Machine-learning estimates, not calculations

With ML-estimated r²SCAN+rVV10, we obtain for Fm-3m Cu(100) on Pca21 HfO2(210) (remark: this method failed a lab check: work of separation) a work of separation of 1.22 J/m².

With ML-estimated r²SCAN+rVV10, we obtain for a V2O5(001)/BeSe(111)A stack a work of separation of 1.32 J/m².

With ML-estimated r²SCAN+rVV10, we obtain for a Pd4S(001)/BaSe(100) stack (remark: this method failed a lab check: work of separation) a work of separation of 1.42 J/m².

Calculations on Cmcm YGe(010) on P6/mmm YSi2(11-20) with ML-estimated r²SCAN+rVV10 yield a work of separation of 1.58 J/m².